monoclinic CuPb₃S₂ in Cm, #8 by ML-HSE06 => estimated band-gap energy 0.0 eV
monoclinic Ag₂InLaSe₄ in C2/m, #12 by ML-HSE06 => estimated band-gap energy 0.6 eV
CrTa2N4 in Cmcm by ML-HSE06 => estimated band-gap energy 0.0 eV
tetragonal As₈K₂Sn₂Zn₇ in P4₂/nmc, #137 by ML-HSE06 => estimated band-gap energy 0.4 eV
Cs3BS3 in R-3c by ML-HSE06 => estimated band-gap energy 3.5 eV
BaMoO4 in P21/c by ML-HSE06 => estimated band-gap energy 5.9 eV
monoclinic Ba₂GaLa₃MnO₁₀ in C2/c, #15 by ML-HSE06 => estimated band-gap energy 3.5 eV
orthorhombic AgNiSe₃U in Cmcm, #63 by ML-HSE06 => estimated band-gap energy 0.9 eV
triclinic N₃₉Si₁₅TcTi₈Zn₁₆ in P1, #1 by ML-HSE06 => estimated band-gap energy 1.4 eV
SnCaAs2O8 in P-3m1 by ML-HSE06 => estimated band-gap energy 4.3 eV
monoclinic In₂Ni₂O₅ in P2/c, #13 by ML-HSE06 => estimated band-gap energy 2.5 eV
orthorhombic CdMnO₃ in Pnma, #62 by ML-HSE06 => estimated band-gap energy 2.3 eV
CsBiO2 in Pbcm by ML-HSE06 => estimated band-gap energy 3.9 eV
MgTaO3F in P-1 by ML-HSE06 => estimated band-gap energy 6.4 eV
tetragonal CuS₄Y₅ in I4/m, #87 by ML-HSE06 => estimated band-gap energy 0.0 eV
MgB12C2 in Pm by ML-G₀W₀@HSE06 with spin-orbit coupling => estimated band-gap energy 2.8 eV